Machine-learning estimates, not calculations

compound; space group; system; theory; remark; result
monoclinic ordered Hf0.5Zr0.5O2; Pc, no. 7; interstitial hydrogen atom neighboring an interstitial chromium atom, ordered alloy structure; estimated HSE06; shallow levels aren't counted; (−3/−2) defect level above the top of the valence band 5.31 eV
quartz (silicon dioxide); P3_221, no. 154; interstitial copper atom neighboring a fluorine substitutional on oxygen; ML-estimated HSE06; shallow levels aren't counted; (+2/+3) defect level above the top of the valence band 0.61 eV